Estimates from a network trained on simulations for possibly hypothetical materials (not simulated directly).

| crystal | space group | theory | elastic modulus c11 [GPa] |
|---|---|---|---|
| AgVSe3 | C2/m | ML-r²SCAN+rVV10 | 60 |